Estimated by a model fitted to DFT

Calculations on P4/mmm CoPt(001) on I4/mmm Pr2O2Te(101) with ML-r²SCAN+rVV10 (remark: this method failed a lab check: work of separation) yield a W_sep of 1.71 J m-2.

With ML-r²SCAN+rVV10, we obtain for CuAl₂(101)/Bi₂O₂S(110) (remark: this method failed a lab check: work of separation) a W_sep of 0.96 J m-2.